Estimates, from a fitted model

Columns: ML-estimated bulk modulus B [GPa]; ML-estimated volume per atom V₀ [Å³]; ML-estimated formation enthalpy [eV/atom]; ML-estimated thermal conductivity κ [W/m·K]; ML-estimated highest phonon frequency [cm⁻¹]
Cd₀.₉₇Ti₀.₅₂Sn₁.₅O₄.₉₅S₀.₀₅ | 177, 12.21, -2.0, 2.27, 789
ZrSnO₄ | 199, 11.81, -2.9, 11.7, 762
Li₁₅Sn₀.₂Si₃.₈ | 28.7, 16.14, -0.25, 1.80, 460
Cd0.98Mn0.02S2H2 | 20.5, 17.81, -0.41, 2.46, 2428
FeSeCl | 27.8, 21.0, -0.72, 3.46, 339
Ta0.13Fe0.87 | 166, 12.44, -0.05, 16.7, 319
Ba₀.₉₈Cu₀.₀₂O₂ | 75, 16.53, -2.2, 1.97, 862
Be2Si | 105, 11.67, -0.08, 41.9, 539
HfSnO3 | 32.3, 16.64, -2.8, 5.8, 669
Fe₀.₉₆Ni₀.₀₄ | 155, 11.80, 0.02, 64, 311
LiYSe2 | 42.3, 23.3, -1.9, 2.56, 257
Tb₂Al₄Ge₂O₁₃ | 154, 11.15, -3.2, 3.57, 912
LuCu₄ (I4/m) | 115, 14.49, -0.20, 64, 237
TiGeO₆ | 46.1, 13.73, -1.9, 4.15, 990
Ge₄H (P3₁21) | 39.2, 20.5, 0.06, 5.8, 1215
Ti₂SiS | 142, 14.97, -1.1, 22.1, 450
V₄PbO₈ | 138, 11.16, -2.4, 2.21, 777
Cr₀.₀₄Bi₁.₉₆Te₃ | 33.8, 33.5, -0.16, 1.37, 140
Ge2MnN5 | 119, 12.44, -0.03, 12.8, 1041
YRe₂GeC | 181, 15.79, -0.39, 13.4, 652
YCoTe₃ | 50.1, 25.6, -0.8, 1.34, 218
La₀.₉₅Nd₀.₀₅Si | 72, 25.6, -0.8, 5.3, 330
ZnSi₀.₉₅Ge₀.₀₅P₂ | 94, 19.08, -0.42, 19.0, 496
Dy₂NiPdO₆ | 183, 11.38, -2.5, 2.97, 633